crystal, symmetry, theory, ε(0)
Sr4Ca2V3Co3O18, P21/c, ML-r2SCAN+U and HSE06, 26.8
GeAs2Ru3Se3S6, No. 33, ML-r2SCAN and r2SCAN+rVV10, 16.9
SmLiS2, No. 141, ML-r2SCAN and HSE06, 22.4
ordered Hf0.5Zr0.5ZnO3, No. 1, ML-r²SCAN, 28.3
KCaP, P4/nmm, ML-r2SCAN and r2SCAN+rVV10, 11.1
NaScMgWO6, P21, ML-r2SCAN and HSE06, 17.6
Li2CdGe16PbIF39, No. 65, ML-r²SCAN, 22.9
CaBa2O2Br2, No. 12, ML-HSEsol, 11.1
Y3Ga5O12, Pca21, ML-r²SCAN, 12.4
BaMn2(PO4)2, P21/c, ML-r2SCAN+U and HSE06, 8.7
BaY4Se7, No. 8, ML-r2SCAN+rVV10 and HSE06, 20.5
RhPrS3, No. 62, ML-HSEsol, 18.8
BAgO2, No. 166, ML-r²SCAN, 6.51
phenacite (Be2SiO4), -, ML-r²SCAN, 5.95
V2CuO6, No. 12, ML-r²SCAN, 15.6
La2Zr4InSb5Pd4Pt2, No. 122, ML-r²SCAN, 24.7
ordered Zr0.875Ti0.125O2, No. 2, ML-r²SCAN, 23.5
Mn5BaSe6, No. 12, ML-r2SCAN and r2SCAN+rVV10, 23.6
K2CsSiF7, No. 38, ML-r²SCAN, 6.03
CuTlSr3F12, No. 15, ML-r2SCAN and HSE06, 8.4
Gd3AlO6, Cmc21, ML-r2SCAN0, 13.5
Ag2CaGeO4, No. 23, ML-r²SCAN, 13.4
TiKO2, No. 122, ML-r²SCAN, 10.3
MoLiPO6, No. 33, "ML-r2SCAN+U, with HSE06's ε∞", 13.1